ML estimates for possibly hypothetical materials (not first-principles results)

| Formula | Space group | Method | Plasma frequency [eV] |
|---|---|---|---|
| Zr12Ti3VC8 | R3m | ML-r²SCAN | 1.95 |
| RbBaCrS4 | I4/mmm | ML-r²SCAN+rVV10 | 1.43 |
| ErMo3 | R-3m, No. 166 | ML-r²SCAN | 4.39 |
| ScRh2AlSi | P4/nmm, No. 129 | ML-r²SCAN | 4.21 |
| Ca3Y3ScS8 | Fm-3m | ML-r²SCAN | 3.67 |
| PdPtAuIn | Pmmm, No. 47 | ML-r²SCAN | 3.99 |
| SrAuAl4Ge2 | P4/mmm, No. 123 | ML-r²SCAN | 3.51 |
| SrRh2Au4 | I4/mmm, No. 139 | ML-r²SCAN | 3.65 |